Properties predicted by machine learning for materials that may not exist (not first-principles results):

When Tl3Ag on amorphous Al2O3 with 4.5 O/nm² between them is calculated with ML-r2SCAN meta-GGA (remark: a learned potential made the glass; this method failed a lab check), the effective metal work function is 4.94 eV.
When a crystalline OsRh gate on amorphous Al2O3 is calculated with ML-r2SCAN meta-GGA (remark: a learned potential made the glass; this method failed a lab check), the effective metal work function is 5.11 eV.
We ran ML-r2SCAN meta-GGA on a largely disordered AgPb gate on amorphous HfO2 (remark: a learned potential made the glass; this method failed a lab check) and found that its effective metal work function is 4.08 eV.
When a CuSi gate on amorphous ZrO2, with 2 interfacial O atoms per nm² is calculated with ML-r2SCAN meta-GGA (remark: a learned potential made the glass; this method failed a lab check), the effective metal work function is 4.01 eV.
We ran ML-r2SCAN meta-GGA on a NbZr gate on amorphous HfSiO4, with 2 interfacial O atoms per nm² (remark: a learned potential made the glass; this method failed a lab check) and found that its effective metal work function is 3.99 eV.
When a crystalline PtRu gate on amorphous ZrO2 is calculated with ML-r2SCAN meta-GGA (remark: a learned potential made the glass; this method failed a lab check), the effective metal work function is 4.92 eV.
When a crystalline Ta3Zr gate on amorphous Al2O3, with 4.5 interfacial O atoms per nm² is calculated with ML-r2SCAN meta-GGA (remark: a learned potential made the glass; this method failed a lab check), the effective metal work function is 3.87 eV.
When a crystalline MoVN2 gate on amorphous ZrO2, with 4.5 interfacial O atoms per nm² is calculated with ML-r2SCAN meta-GGA (remark: a learned potential made the glass; this method failed a lab check), the effective metal work function is 5.03 eV.
We ran ML-r2SCAN meta-GGA on BaNi on amorphous Al2O3 with 7 O/nm² between them (remark: a learned potential made the glass; this method failed a lab check) and found that its effective metal work function is 3.34 eV.
We ran ML-r2SCAN meta-GGA on a crystalline Ta3ZrN4 gate on amorphous Al2O3, with 2 interfacial O atoms per nm² (remark: a learned potential made the glass; this method failed a lab check) and found that its effective metal work function is 5.35 eV.
We ran ML-r2SCAN meta-GGA on a crystalline WN gate on amorphous ZrO2 (remark: a learned potential made the glass; this method failed a lab check) and found that its effective metal work function is 3.96 eV.
When a Hf3Ta gate on amorphous Al2O3 is calculated with ML-r2SCAN meta-GGA (remark: a learned potential made the glass; this method failed a lab check), the effective metal work function is 3.66 eV.
We ran ML-r2SCAN meta-GGA on a GaNi gate on amorphous ZrO2 (remark: a learned potential made the glass; this method failed a lab check) and found that its effective metal work function is 4.06 eV.
When a crystalline Si3Cu gate on amorphous HfO2 is calculated with ML-r2SCAN meta-GGA (remark: a learned potential made the glass; this method failed a lab check), the effective metal work function is 3.75 eV.
We ran ML-r2SCAN meta-GGA on an In3Sn gate on amorphous SiO2 (remark: a learned potential made the glass; this method failed a lab check) and found that its effective metal work function is 4.02 eV.
When a crystalline Ni3Pt gate on amorphous Al2O3, with 2 interfacial O atoms per nm² is calculated with ML-r2SCAN meta-GGA (remark: a learned potential made the glass; this method failed a lab check), the effective metal work function is 5.42 eV.
We ran ML-r2SCAN meta-GGA on a crystalline MoSiN2 gate on amorphous ZrO2, with 7 interfacial O atoms per nm² (remark: a learned potential made the glass; this method failed a lab check) and found that its effective metal work function is 4.84 eV.
When a crystalline MoOs gate on amorphous Al2O3, with 2 interfacial O atoms per nm² is calculated with ML-r2SCAN meta-GGA (remark: a learned potential made the glass; this method failed a lab check), the effective metal work function is 4.67 eV.
When a crystalline Hf3VC4 gate on amorphous Al2O3 is calculated with ML-r2SCAN meta-GGA (remark: a learned potential made the glass; this method failed a lab check), the effective metal work function is 4.16 eV.
When a Sc3Al gate on amorphous Al2O3 is calculated with ML-r2SCAN meta-GGA (remark: a learned potential made the glass; this method failed a lab check), the effective metal work function is 3.47 eV.
We ran ML-r2SCAN meta-GGA on a largely disordered BeAu gate on amorphous ZrO2 (remark: a learned potential made the glass; this method failed a lab check) and found that its effective metal work function is 3.90 eV.
When a largely disordered CdPt gate on amorphous HfSiO4 is calculated with ML-r2SCAN meta-GGA (remark: a learned potential made the glass; this method failed a lab check), the effective metal work function is 4.67 eV.
We ran ML-r2SCAN meta-GGA on a crystalline ScVN2 gate on amorphous Al2O3 (remark: a learned potential made the glass; this method failed a lab check) and found that its effective metal work function is 3.59 eV.
We ran ML-r2SCAN meta-GGA on largely disordered Mg3Mo on amorphous HfO2 (remark: a learned potential made the glass; this method failed a lab check) and found that its effective metal work function is 3.44 eV.
We ran ML-r2SCAN meta-GGA on an Al3Be gate on amorphous SiO2 (remark: a learned potential made the glass; this method failed a lab check) and found that its effective metal work function is 3.84 eV.
We ran ML-r2SCAN meta-GGA on a crystalline NbPt gate on amorphous SiO2 (remark: a learned potential made the glass; this method failed a lab check) and found that its effective metal work function is 4.40 eV.
We ran ML-r2SCAN meta-GGA on a crystalline Mo3Ru gate on amorphous Al2O3 (remark: a learned potential made the glass; this method failed a lab check) and found that its effective metal work function is 4.35 eV.
When a Sb3Hf gate on amorphous HfSiO4 is calculated with ML-r2SCAN meta-GGA (remark: a learned potential made the glass; this method failed a lab check), the effective metal work function is 4.53 eV.
We ran ML-r2SCAN meta-GGA on a Ta3Si gate on amorphous ZrO2 (remark: a learned potential made the glass; this method failed a lab check) and found that its effective metal work function is 3.98 eV.
We ran ML-r2SCAN meta-GGA on largely disordered WNi on amorphous HfO2 (remark: a learned potential made the glass; this method failed a lab check) and found that its effective metal work function is 4.15 eV.
When a largely disordered Pd3Lu gate on amorphous HfO2 is calculated with ML-r2SCAN meta-GGA (remark: a learned potential made the glass; this method failed a lab check), the effective metal work function is 4.18 eV.
When a crystalline MoTiN2 gate on amorphous HfSiO4, with 4.5 interfacial O atoms per nm² is calculated with ML-r2SCAN meta-GGA (remark: a learned potential made the glass; this method failed a lab check), the effective metal work function is 5.59 eV.